Estimates, from a fitted model

# ML-estimated band gap [eV]; ML-estimated melting temperature [kelvins]
ErBiO₃ | 2.90, 1686
KTaGe₀.₉Si₀.₁O₅ | 4.22, 1581
ScFeZnO4 | 2.36, 1870
Cs₂Y₂TeS₃ | 3.08, 1739
Ba₅MgAl₂Te₂O₁₅ | 4.17, 1820
NaEuSbS₄ | 1.42, 1024
Co₀.₉₅Ni₀.₀₅PdF₆ | 2.01, 791
P63mc In0.99Sr0.01As | 0.48, 1166
ZnBaTiO₄ | 4.62, 1668
Cu₀.₉₂K₀.₀₈InTe₂ | 1.01, 1022
Sr₃Sc₂B₄O₁₂ | 5.92, 1792
GdAl3B3.99N0.01O12 | 7.05, 1599
Se₀.₁Te₀.₉F₆ (No. 62) | 5.95, 275
Cs₄Al₄Si₁₉ | 1.23, 1168
I-42d CaSiP2 | 2.08, 1580
Li0.97Na0.03NbIn0.027O3 | 3.82, 1486
HfS₁.₂₅O₀.₇₅ | 3.05, 2162
P₂GeSe₆ | 1.87, 709
SrZrSe₃ (strontium zirconium selenide) | 1.23, 1602
Cs₃Nb₂SbSe₁₁ | 1.39, 963
Ni₀.₉₇Zn₀.₀₃F₂ | 6.15, 1527
KAsTe₄ | 0.97, 657
Ca₂ZnOsO₆ | 0.77, 1645
Ga₂NiSe₄ | 1.17, 1215